Estimates, from a fitted model

For each compound: ML-estimated c-axis lattice constant [Å]; ML-estimated atomic volume [Å³]
YTiP (yttrium titanium phosphide) [P4/nmm] 9.28, 19.4
Ho-Cu-Ga compound HoCu₂.₇Ga₉.₃ [I4/mmm] 10.65, 16.6
Yb-Co-Ni compound YbCo₃Ni₂ [P6/mmm] 4.089, 13.5
ZrCdSb₂Pt₂ [I4̄2d] 9.06, 22
C₃Ca₃CeO₁₃P [R3m] 10.42, 11.9
La-Pd-Rh compound LaPdRh [P6̄2m] 5.69, 19.3
BVO₄ [I4₁/amd] 5.52, 10.0
HoTeAsO [P4/nmm] 12.06, 21
SmCoF₆ (samarium cobalt fluoride) [R3̄] 15.10, 14.2
NaB(CO)₄ [I4₁/a] 11.16, 12.7
BaMg(SiO₃)₂ [R3̄c] 12.94, 13.3
InI3Ge3O6 [R-3c] 12.51, 23
ZnCuTeF [P4/nmm] 9.26, 17.4
Ba₄HfRu₃O₁₂ (barium hafnium ruthenium oxide) [R3̄m] 26.19, 13.9
Y₂GeSO₈ [I4̄] 9.12, 11.5
HoAlY [P-62m] 5.46, 26